crystal  space group  functional  result
NaInZr2O6  C2/c  ML-DD-r²SCANH with spin-orbit coupling  excess of the least direct gap over the band gap by DD-r2SCANH 0.052 eV
SrFe2S4  I422  ML-r²SCAN  cohesive energy 4.34 eV/atom
green phase BaGd2CuO5  -  ML-r²SCAN  volume 14.2 Å³/atom
LaPdNiHf  I-43d  ML-r²SCAN  reflectance (550 nm) 51.8 %